Surrogate-model predictions

Task: estimate the estimated HSE06 result for P atom at an interstitial site with charge +1 in BeO (P63mc) (wurtzite).
Answer: migration enthalpy 1.58 eV

Task: estimate the ML-r2SCAN result for Mo atom at an interstitial site with charge +2 in SnO2 (rutile).
Answer: migration barrier 1.32 eV

Task: estimate the ML-predicted HSE06 result for Ni(Si) diffusing via V(Si) carrying total charge -1 in SiC (4H).
Answer: rate-limiting migration barrier 3.67 eV

Task: estimate the ML-r2SCAN result for the +4 state of Zr in interstitial configuration in zinc-blende ZnS.
Answer: kinetic barrier to long-range diffusion 1.82 eV